Machine-learning estimates, not calculations

baddeleyite-type HfO2, complex of a lithium interstitial and a potassium interstitial; ML-predicted HSE06 hybrid DFT (remark: shallow levels aren't counted); transition level (0/2+) below E_c 0.62 eV
sinoite (Si2N2O), complex of a tantalum substitutional on silicon and a sulfur substitutional on oxygen; ML-HSE06 hybrid DFT (remark: shallow levels aren't counted); transition level (3-/1-) below E_c 0.15 eV
InGaZnO4 (space group P2/m), complex of a tin substitutional on zinc and an antimony substitutional on zinc, long-range-ordered alloy; ML-estimated HSE06 hybrid DFT (remark: shallow levels aren't counted); double donor level (1+/2+) below E_c 0.19 eV
ZnO, complex of a chromium interstitial and a selenium substitutional on oxygen; ML-predicted HSE06 hybrid DFT (remark: shallow levels aren't counted); donor level (0/1+) below E_c 0.15 eV